Machine-learning estimates (not calculations)

Calculations on the (01-14) surface of Be30AlVS32 (P3m1) (from the bulk band edges) with ML-DFT (r2SCAN) yield an IP of 4.66 eV.
Calculations on the (101) surface plane of barium molybdate (No. 88) (from the bulk band edges) with ML-hybrid DFT (HSE06) yield an IP of 6.72 eV.